{"formula": "NiPdP4 (nickel palladium phosphide)", "sg": "#13", "xc": "ML-DFT-HSE06", "predicted band gap [eV]": 0.00}
{"formula": "BeTi/SiO2 gate stack", "xc": "ML-DFT-r2SCAN", "remark": "a learned potential made the glass; this method failed a lab check", "effective work function [eV]": 3.74}
{"formula": "As2Te3(100)/ZnTe(100), fit 3", "xc": "ML-r2SCAN+rVV10 with HSE06 band edges", "valence offset (film less substrate) [eV]": -0.42}
{"formula": "FeAsS", "sg": "P21/c", "case": "Br on S's site", "xc": "ML-r2SCAN with HSE06 band edges", "remark": "further charges may be stable", "transition level above valence band (+1/0) [eV]": 0.71}